Estimates, from a fitted model

# ML-estimated formation enthalpy [eV atom⁻¹]; ML-estimated Debye temperature θ_D [K]; ML-estimated atomic volume [Å³]; ML-estimated hardness [gigapascals]; ML-estimated highest optical phonon frequency [cm⁻¹]
SiRe3 (space group P4_2/n), -0.21, 321, 13.99, 13.2, 390
Ba2Ir, -0.20, 113, 37.2, 1.31, 140
Tl2HoSeF3, -2.51, 184, 20.8, 1.75, 370
Br3Cl4Gd3S, -2.40, 194, 25.8, 1.52, 320
TaNaH5NCl8, -1.12, 184, 19.27, 0.93, 1900
Au2FeF8, -1.52, 198, 14.35, 2.32, 620
LaTa3NiSeO13, -2.56, 387, 13.16, 7.7, 980
As4P3, -0.02, 248, 21.3, 3.16, 400